formula & symmetry & case & functional & remark & result \\
\hline
C$_{2}$H$_{6}$S & Pc & - & ML-r2SCAN+rVV10 & without LO-TO splitting & highest zone-center phonon 3233 cm⁻¹ \\
ZnO(000$\bar{1}$)/NbPt$_{2}$ interface & - & - & ML-r2SCAN with HSE06 band edges & this method failed a lab check & electron barrier 0.4 eV \\
CaPd$_{3}$Au & Imma & - & ML-r2SCAN & - & plasma frequency 3.9 eV \\
LaSeF & P63/mmc & H on Se's site & ML-r2SCAN with HSE06 band edges & further charges may be stable & transition level above valence band (+1/0) 2.4 eV \\